GaAs0.875P0.125/In0.1875Al0.8125P heterostructure, strained to GaAs0.9375P0.0625 (110) | ML-HSE06 + spin-orbit coupling (remark: this method failed a lab check) | CBO (In0.1875Al0.8125P relative to GaAs0.875P0.125): -0.11 eV
Al0.25Ga0.75As/Al0.25Ga0.75As0.5625Sb0.4375 heterostructure, strained to InP (001) | ML-HSE06 + spin-orbit coupling (remark: this method failed a lab check) | CBO (Al0.25Ga0.75As0.5625Sb0.4375 relative to Al0.25Ga0.75As): 0.23 eV
In0.8125Ga0.1875P/InP heterostructure, strained to GaAs (001) | ML-HSE06 + spin-orbit coupling (remark: this method failed a lab check) | CBO (InP relative to In0.8125Ga0.1875P): -0.07 eV
In0.4375Ga0.5625As/In0.8125Al0.1875As on ZnTe(001) | ML-HSE06 + spin-orbit coupling (remark: this method failed a lab check) | CBO (In0.8125Al0.1875As relative to In0.4375Ga0.5625As): 0.15 eV
Si0.75Ge0.25/ZnS heterostructure, strained to Ge (110) | ML-HSE06 + spin-orbit coupling (remark: this method failed a lab check) | CBO (ZnS relative to Si0.75Ge0.25): 0.17 eV
In0.875Ga0.125As/InAs0.75P0.25 heterostructure, strained to ZnS0.3125Te0.6875 (001) | ML-HSE06 + spin-orbit coupling (remark: this method failed a lab check) | CBO (InAs0.75P0.25 relative to In0.875Ga0.125As): 0.11 eV
In0.75Al0.25As/In0.75Al0.25As0.875Sb0.125 on InP(001) | ML-HSE06 + spin-orbit coupling (remark: this method failed a lab check) | CBO (In0.75Al0.25As0.875Sb0.125 relative to In0.75Al0.25As): -0.01 eV
GaAs/In0.0625Al0.9375P heterostructure, strained to GaAs (001) | ML-HSE06 + spin-orbit coupling (remark: this method failed a lab check) | CBO (In0.0625Al0.9375P relative to GaAs): -0.27 eV
In0.625Ga0.375P/AlAs on InP(001) | ML-HSE06 + spin-orbit coupling (remark: this method failed a lab check) | CBO (AlAs relative to In0.625Ga0.375P): 0.22 eV
GaAs0.75Sb0.25/GaP on InP(001) | ML-HSE06 + spin-orbit coupling (remark: this method failed a lab check) | CBO (GaP relative to GaAs0.75Sb0.25): 0.08 eV
Ge/Al0.9375Ga0.0625As0.5P0.375Sb0.125 heterostructure, strained to Si (001) | ML-HSE06 + spin-orbit coupling (remark: this method failed a lab check) | CBO (Al0.9375Ga0.0625As0.5P0.375Sb0.125 relative to Ge): -0.34 eV
Al0.0625Ga0.9375As0.4375Sb0.5625/AlAs0.4375Sb0.5625 heterostructure, strained to InP (001) | ML-HSE06 + spin-orbit coupling (remark: this method failed a lab check) | CBO (AlAs0.4375Sb0.5625 relative to Al0.0625Ga0.9375As0.4375Sb0.5625): 0.30 eV
In0.125Al0.625Ga0.25N/In0.1875Al0.5Ga0.3125N heterostructure, strained to GaN (10−10) | ML-HSE06 + spin-orbit coupling (remark: this method failed a lab check) | CBO (In0.1875Al0.5Ga0.3125N relative to In0.125Al0.625Ga0.25N): -0.26 eV
Si0.96875Sn0.03125/Si0.09375Ge0.90625 heterostructure, strained to Ge0.9Sn0.1 (001) | ML-HSE06 + spin-orbit coupling (remark: this method failed a lab check) | CBO (Si0.09375Ge0.90625 relative to Si0.96875Sn0.03125): 0.66 eV
Hg0.0625Mg0.9375Se/CdSe heterostructure, strained to CdSe (110) | ML-HSE06 + spin-orbit coupling (remark: this method failed a lab check) | CBO (CdSe relative to Hg0.0625Mg0.9375Se): -0.84 eV
CdS/In0.5Al0.5As0.25P0.75 heterostructure, strained to InP (110) | ML-HSE06 + spin-orbit coupling (remark: this method failed a lab check) | CBO (In0.5Al0.5As0.25P0.75 relative to CdS): 0.68 eV
In0.125Ga0.875As/Al0.6875Ga0.3125As heterostructure, strained to Si0.5Ge0.5 (001) | ML-HSE06 + spin-orbit coupling (remark: this method failed a lab check) | CBO (Al0.6875Ga0.3125As relative to In0.125Ga0.875As): 0.29 eV
Hg0.5Mg0.5Te/CdSe0.375Te0.625 on Hg0.0625Cd0.9375Te(001) | ML-HSE06 + spin-orbit coupling (remark: this method failed a lab check) | CBO (CdSe0.375Te0.625 relative to Hg0.5Mg0.5Te): -0.15 eV
In0.25Al0.75N/Al0.9375Ga0.0625N heterostructure, strained to Al0.1875Ga0.8125N (0001) | ML-HSE06 + spin-orbit coupling (remark: this method failed a lab check) | CBO (Al0.9375Ga0.0625N relative to In0.25Al0.75N): 1.23 eV
Si0.875Ge0.125/Si0.96875Ge0.03125 on Si0.5Ge0.5(110) | ML-HSE06 + spin-orbit coupling (remark: this method failed a lab check) | CBO (Si0.96875Ge0.03125 relative to Si0.875Ge0.125): -0.06 eV
GaAs0.375Sb0.625/In0.875Al0.125As0.375P0.625 on InP(001) | ML-HSE06 + spin-orbit coupling (remark: this method failed a lab check) | CBO (In0.875Al0.125As0.375P0.625 relative to GaAs0.375Sb0.625): -0.24 eV
Al0.6875Ga0.3125As/In0.25Al0.75As0.625Sb0.375 heterostructure, strained to GaAs (110) | ML-HSE06 + spin-orbit coupling (remark: this method failed a lab check) | CBO (In0.25Al0.75As0.625Sb0.375 relative to Al0.6875Ga0.3125As): -0.30 eV
In0.625Al0.375Sb/AlSb heterostructure, strained to InAs0.3125Sb0.6875 (001) | ML-HSE06 + spin-orbit coupling (remark: this method failed a lab check) | CBO (AlSb relative to In0.625Al0.375Sb): 0.25 eV
GaAs0.5P0.25Sb0.25/In0.25Al0.25Ga0.5As0.6875Sb0.3125 heterostructure, strained to InP (110) | ML-HSE06 + spin-orbit coupling (remark: this method failed a lab check) | CBO (In0.25Al0.25Ga0.5As0.6875Sb0.3125 relative to GaAs0.5P0.25Sb0.25): 0.24 eV
In0.4375Al0.5625As/In0.8125Al0.0625Ga0.125As on In0.75Al0.25As(001) | ML-HSE06 + spin-orbit coupling (remark: this method failed a lab check) | CBO (In0.8125Al0.0625Ga0.125As relative to In0.4375Al0.5625As): -0.64 eV
Ge/Zn0.375Cd0.625Se heterostructure, strained to GaAs (001) | ML-HSE06 + spin-orbit coupling (remark: this method failed a lab check) | CBO (Zn0.375Cd0.625Se relative to Ge): -0.35 eV
Si0.96875Ge0.03125/GaAs0.6875P0.3125 on Ge(110) | ML-HSE06 + spin-orbit coupling (remark: this method failed a lab check) | CBO (GaAs0.6875P0.3125 relative to Si0.96875Ge0.03125): 0.50 eV
In0.75Ga0.25As/In0.5Al0.25Ga0.25P heterostructure, strained to InAs (001) | ML-HSE06 + spin-orbit coupling (remark: this method failed a lab check) | CBO (In0.5Al0.25Ga0.25P relative to In0.75Ga0.25As): 0.73 eV
Al0.375Ga0.625As/GaAs0.25P0.75 heterostructure, strained to ZnSe (001) | ML-HSE06 + spin-orbit coupling (remark: this method failed a lab check) | CBO (GaAs0.25P0.75 relative to Al0.375Ga0.625As): -0.14 eV
Ge/Si0.96875Ge0.03125 heterostructure, strained to Si0.28125Ge0.71875 (110) | ML-HSE06 + spin-orbit coupling (remark: this method failed a lab check) | CBO (Si0.96875Ge0.03125 relative to Ge): -0.43 eV
Si0.96875Ge0.03125/Si0.96875Ge0.03125 on Si0.25Ge0.75(001) | ML-HSE06 + spin-orbit coupling (remark: this method failed a lab check) | CBO (second layer relative to the first layer): 0.00 eV
In0.1875Al0.8125P/AlAs heterostructure, strained to AlAs0.0625P0.9375 (110) | ML-HSE06 + spin-orbit coupling (remark: this method failed a lab check) | CBO (AlAs relative to In0.1875Al0.8125P): -0.03 eV